formula	symmetry	theory	remark	minimum lattice thermal conductivity κ_min [W/(m K)]
Ta3Ti2Si	P4/mmm, No. 123	ML-DFT-r2SCAN	probably metallic, and in good metals electrons carry most of the heat	0.784
BaAgSn2	Cmcm, No. 63	ML-DFT-r2SCAN	probably metallic, and in good metals electrons carry most of the heat	0.413
Ba3Mg10Ga2Si3Au3	R-3m	ML-DFT-r2SCAN	probably metallic, and in good metals electrons carry most of the heat	0.623
Na2As2S6	Immm	ML-r2SCAN+rVV10	-	0.414